Surrogate-model predictions

Se8H11MgO5 (I4, No. 79) by ML-r²SCAN+rVV10 → estimated band gap volume deformation potential 1.28 eV
Sr6Y7MoClO19 (P-1, No. 2) by ML-DFT-r2SCAN → estimated band gap volume deformation potential 0.54 eV